Estimates, from a fitted model

# ML-estimated band-gap energy [eV]; ML-estimated formation enthalpy [eV/atom]; ML-estimated hardness [GPa]; ML-estimated incompressibility [GPa]; ML-estimated Debye temperature [K]
Ba3SnSb6Se13 1.09, -0.80, 1.1, 28.3, 172
Pb0.93Ag0.07Se 0.32, -0.48, 0.57, 50, 161
MnGeS3 2.34, -0.71, 2.5, 36.1, 262
GaSiAgS4 3.44, -0.76, 3.8, 45.2, 275
Ba2V3Se5O18 2.38, -1.87, 3.7, 43.1, 305
Zn0.98Ru0.02O 3.18, -1.78, 4.7, 142, 419
Cd0.3Mg0.7Te 2.72, -0.88, 1.0, 39.1, 179
LaSe0.59S1.41 1.84, -2.08, 2.8, 68, 284
AgCr2Cu6Sb3S8 0.90, -0.40, 2.6, 67, 247
Ba0.98Y0.02TiO3 (space group P4mm, tetragonal) 3.24, -3.46, 6.2, 123, 422
Cd0.1In0.9Te0.06As0.94 0.53, -0.27, 3.5, 58, 229
K2Bi8Te13 0.21, -0.32, 0.75, 31.2, 148
Ga1.95Ag0.1Se2.9 2.09, -0.78, 3.5, 43.4, 237
GaN0.97As0.03 2.94, -0.70, 16, 193, 619
RuP0.4As1.6 0.78, -0.42, 10, 156, 477
Na2Cd3Ge2O8 3.27, -1.76, 4.1, 74, 325
CsNa2Zn3As3 1.02, -0.52, 2.8, 33.6, 244
GaSe1.3Te0.7 1.59, -0.55, 1.8, 28.4, 205
K4CdBr6 4.83, -1.80, 0.30, 14.6, 151
Hg0.9Zn0.1Se 0.51, -0.27, 0.48, 55, 152
Na2Ba6Cr2Ru2S17 0.99, -1.40, 2.8, 39.9, 233
YMn0.94Ge0.06VO5 1.93, -2.89, 6.8, 115, 463
Na5ZrP3 1.53, -0.73, 3.1, 33.0, 336
Li3Cr4Fe5P3O20 2.60, -2.27, 8.0, 121, 549